Surrogate-model predictions (not simulated directly)

We ran ML-DFT-HSE06 on ScAs3S6 in P63 and found that its predicted electronic band gap is 2.08 eV.